Neural-network predictions for real and hypothetical materials

formula, symmetry, functional, energy difference from the first conduction band to the next with the same spin [eV]
Mn3TeF6, C2/m, ML-r2SCAN+U, 0.63